Gd₂Hf₂O₇ [#36] by ML-r²SCAN → static permittivity 25.7
CaGa₂Se₄ [#70], P-on-Se substitution (PSe), in the growth that favours it most by ML-r²SCAN with HSE06 band edges (remark: further charges may be stable) → formation energy with Fermi level in mid gap 0.94 eV
Cr(110) on YAlO₃(010) by ML-r²SCAN+rVV10 (remark: this method failed a lab check) → work of separation 2.72 J/m²
Ba₂TeI₂ [#164] by ML-HSE → estimated band gap 3.42 eV
amorphous 52.7Y₂O₃-47.3SiO₂ (mol%) by an ML model of a learned potential → density 4.44 g/cm³
Hf3O [I4/mmm] by ML-r²SCAN → shear modulus 85 GPa
amorphous C71N18B11 at 2.814 g/cm³ by ML-r²SCAN+rVV10 (remark: a learned potential made the glass) → formation energy 0.24 eV/atom
FeGaGe₂ [#164], neutral Fe vacancy defect (VFe), Fe-rich by ML-GGA-PBEsol → defect formation energy 0.85 eV
Pd₆Ag₅Zn [#65] by ML-r²SCAN → energy of formation -0.16 eV/atom
BaAgTeF [P4/mmm] by ML-r²SCAN+rVV10 → estimated band gap 1.84 eV
Y₄GaSiO₈N [#14] by ML-r²SCAN → energy of formation -3.27 eV/atom
SiO₂/Ni₃Pd interface by ML-r²SCAN (remark: a learned potential made the glass; this method failed a lab check) → effective work function 4.43 eV
Si₃AgSn₂Ir [#194] by ML-r²SCAN → phonon-limited resistivity at 300 K 24.5 μΩ cm
SrMg₁₅Be₂Al₄Si₈C₂₀ [#3] by ML-DD-r²SCANH → estimated band gap 2.31 eV
Sr2GdWO6 [C2/m] by ML-HSE06, on the structure from r²SCAN+U → electronic permittivity 4.32
a-Al₀.₆₉Si₀.₃₁O₁.₁₄₃N₀.₃₄₁ by ML-r²SCAN (remark: a learned potential made the glass) → formation energy -2.57 eV/atom
Mg₃Pt₂ (0001) [#148] by ML-r²SCAN+rVV10 → surface energy 1.23 J/m2
Ni3P2O8 [Cmce] by ML-HSE → electronic permittivity 3.37
La₂RhGe₃ (202̄1) [#191] by ML-r²SCAN → work function 3.49 eV
Ti(0001) on CaTiO₃(001) by ML-r²SCAN+rVV10 with HSE06 band edges → electron barrier -0.03 eV
TiN(110)/monolayer InSe contact by ML-r²SCAN+rVV10 with HSE06 band edges (remark: this method failed a lab check) → electron barrier 0.64 eV
Pnma Ni₂Si(101)/Pnma Sn₂S₃(101) by ML-r²SCAN+rVV10 with HSE06 band edges (remark: this method failed a lab check) → electron barrier 0.57 eV
Mg₂Ag₉Al₄ [#164] by ML-r²SCAN → shear modulus 30.7 GPa
TiSi on AlP(001) by ML-r²SCAN → interface energy 0.97 J/m²